These calculated values have been blurred a little, so none is exact

We ran approximate HSE06 on Sr on Hf's site next to interstitial H in HfO2 [Pca21] (remark: the host may rearrange around Sr_Hf–H_i(+1)) and found that its ε(+1/−1) − E_v is 1.55 eV.

When the C–F complex (C_N–F_N) in α-GaN is calculated with approximate HSE06 (remark: the host may rearrange around C_N(+3)), the binding energy (Fermi level at the valence band maximum, > 0 is attractive) is -0.08 eV.

When Cl on O's site next to interstitial O in alpha-Al2O3 [R-3c] is calculated with approximate HSE06 (remark: at or just beyond a band edge in HSE06), the ε(−1/−3) − E_v is 8.49 eV.

We ran approximate HSE06 on the In–vacancy complex (In_Zn–V_Zn) in zinc-blende ZnSe [F-43m] and found that its binding energy ((In_Zn–V_Zn)^{-1} formed from In_Zn^{+1} + V_Zn^{-2}, > 0 is attractive) is 0.74 eV.

When the S–Ti complex (S_C–Ti_Si) in 4H-SiC is calculated with approximate HSE06, the binding energy (neutral defects, > 0 is attractive) is 1.99 eV.

We ran approximate HSE06 on the F–vacancy complex (F_O–V_Be) in wurtzite BeO and found that its acceptor ionization energy (0/−1) is 1.76 eV.

When the N–Zr complex (N_O–Zr_Ga) in beta-Ga2O3 is calculated with approximate HSE06, the binding energy ((N_O–Zr_Ga)^{0} formed from N_O^{-1} + Zr_Ga^{+1}, > 0 is attractive) is 0.18 eV.

When Fe migration by the interstitial mechanism in InGaZnO4 [P2/m] (ordered crystalline, charge +2, unpaired electrons: 4) is calculated with approximate r2SCAN, the migration energy (E_m) parallel to [0 1 0] is 0.31 eV.

We ran approximate r2SCAN on interstitial H diffusion in α-quartz SiO2 (1- charge state) and found that its migration energy (E_m) parallel to [0 0 1] is 0.34 eV.

When the O–S complex (O_N–S_N) in wurtzite AlN [P6_3mc] is calculated with approximate HSE06, the binding energy ((O_N–S_N)^{+2} formed from O_N^{+1} + S_N^{+1}, > 0 is attractive) is -0.27 eV.

When the Ga–Y complex (Ga_Hf–Y_Hf) in ordered Hf0.5Zr0.5O2 [Pc] (an ordered alloy) is calculated with approximate HSE06 (remark: the host may rearrange around Ga_Hf–Y_Hf(0)), the acceptor ionization energy (0/−1) is 0.36 eV.

We ran approximate r2SCAN on interstitial Ni diffusion in hexagonal BN (neutral charge state) and found that its migration energy in the (0 0 1) plane is 0.45 eV.

We ran approximate HSE06 on interstitial Co diffusion in rutile SnO2 (2+ charge state, unpaired electrons: 3) and found that its migration energy (E_m) parallel to [0 0 1] is 0.26 eV.

When C on S's site next to Cl on S's site in 2H-MoS2 [P63/mmc] is calculated with approximate HSE06, the acceptor ionization energy (0/−1) is 0.84 eV.

When the Ga–Sn complex (Ga_Zn–Sn_Zn) in wurtzite ZnO is calculated with approximate HSE06, the binding energy (Fermi level in the middle of the gap, > 0 is attractive) is -0.91 eV.

When the C–P complex (C_Si–P_Si) in diamond cubic Si [Fd-3m] is calculated with approximate HSE06, the acceptor ionization energy (0/−1) is 0.47 eV.

We ran approximate HSE06 on the In–N complex (In_Ge–N_Ge) in diamond-cubic Ge [Fd-3m] (remark: at or just beyond a band edge in HSE06) and found that its ε(−1/−2) − E_v is 0.71 eV.

When the Cd–Si complex (Cd_Ga–Si_Ga) in zinc-blende GaP [F-43m] is calculated with approximate HSE06, the binding energy (neutral defects, > 0 is attractive) is 3.18 eV.

We ran approximate HSE06 on the Mg–vacancy complex (Mg_Si–V_N) in β-Si3N4 and found that its ε(−2/−3) − E_v is 4.85 eV.

We ran approximate HSE06 on Ag migration by the interstitial mechanism in GeO2 [P42/mnm] (rutile, charge +2, unpaired electrons: 1) and found that its migration energy (E_m) parallel to [0 0 1] is 0.01 eV.